Machine-learning estimates, not calculations

ML-estimated r²SCAN+rVV10 predicts that Pm-3m ScAl3(110) on Pnnm OsSb2(010) (remark: this method failed a lab check: work of separation) has a work of separation of 1.92 J/m².
ML-estimated r²SCAN+rVV10 predicts that zirconium monotelluride (10-11) [P-6m2]/magnesium(0001) [P63/mmc] has a work of separation of 1.47 J/m².
ML-estimated r²SCAN+rVV10 predicts that thulium(0001) [P63/mmc]/LaPt2(111) [Fd-3m] has a work of separation of 3.07 J/m².
ML-estimated r²SCAN+rVV10 gives nickel monoaluminide (110) deposited on hafnium germanate (001) (remark: this method failed a lab check: a work of adhesion's change between two substrates) a work of separation of 1.24 J/m².
ML-estimated r²SCAN+rVV10 gives P63/mmc Ru(0001) on P43212 Cu2S(101) (remark: this method failed a lab check: work of separation) a work of separation of 2.42 J/m².
ML-estimated r²SCAN+rVV10 gives iridium(100) [Fm-3m]/cadmium sulfide (100) [F-43m] (remark: this method failed a lab check: work of separation) a work of separation of 2.77 J/m².
ML-estimated r²SCAN+rVV10 predicts that V3B4(112) [Immm]/lithium(100) [Im-3m] has a work of separation of 2.09 J/m².
ML-estimated r²SCAN+rVV10 predicts that ruthenium dioxide (110) [P42/mnm]/nickel subsulfide (10-11) [R32] has a work of separation of 1.23 J/m².
ML-estimated r²SCAN+rVV10 predicts that Ge2As2Te5(0001) [P-3m1]/SrMg2Bi2(0001) [P-3m1] has a work of separation of 0.51 J/m².
ML-estimated r²SCAN+rVV10 predicts that Pm-3m ScPt(110) on F-43m ZnS(110) (remark: this method failed a lab check: work of separation) has a work of separation of 1.33 J/m².
ML-estimated r²SCAN+rVV10 gives hafnium diboride (10-11) [P6/mmm]/CuAu(101) [P4/mmm] a work of separation of 2.93 J/m².
ML-estimated r²SCAN+rVV10 predicts that Fm-3m MgSe(100) on Pm-3m SrTiO3(110) has a work of separation of 0.88 J/m².
ML-estimated r²SCAN+rVV10 gives NbRu(101) [P4/mmm]/Cu3Sn(100) [Pmmn] a work of separation of 3.51 J/m².
ML-estimated r²SCAN+rVV10 predicts that I4/mmm In(001) on P4/nmm SnO(001) (remark: this method failed a lab check: work of separation) has a work of separation of 0.36 J/m².
ML-estimated r²SCAN+rVV10 predicts that Fm-3m GeTe(110) on Cmcm Gd3NbO7(100) has a work of separation of 0.84 J/m².
ML-estimated r²SCAN+rVV10 gives diplatinum silicide (112) [I4/mmm]/cadmium tin phosphide (110) [I-42d] (remark: this method failed a lab check: work of separation) a work of separation of 1.87 J/m².
ML-estimated r²SCAN+rVV10 gives zirconium disilicide (021) [Cmcm]/tantalum(111) [Im-3m] a work of separation of 4.24 J/m².
ML-estimated r²SCAN+rVV10 gives Pm-3m FeNi3(111) on R-3m Cs2O(0001) (remark: this method failed a lab check: work of separation) a work of separation of 0.67 J/m².
ML-estimated r²SCAN+rVV10 predicts that titanium(0001) deposited on corundum-type gallium oxide (11−20) (remark: this method failed a lab check: a work of adhesion's change between two substrates) has a work of separation of 4.76 J/m².
ML-estimated r²SCAN+rVV10 predicts that Pm-3m YAg(100) on Pnma TiSi(110) has a work of separation of 2.83 J/m².
ML-estimated r²SCAN+rVV10 predicts that cobalt disilicide (110) [Fm-3m]/boron nitride (110) [F-43m] (remark: this method failed a lab check: work of separation) has a work of separation of 1.39 J/m².
ML-estimated r²SCAN+rVV10 gives sodium selenide (110) [Fm-3m]/magnesium ditelluride (110) [Pa-3] a work of separation of 0.89 J/m².
ML-estimated r²SCAN+rVV10 predicts that cadmium metaarsenate (10-10) [P-31m]/strontium sulfide (100) [Fm-3m] has a work of separation of 0.89 J/m².
ML-estimated r²SCAN+rVV10 gives F-43m BP(111)B on Fm-3m Na2O(111) a work of separation of 1.38 J/m².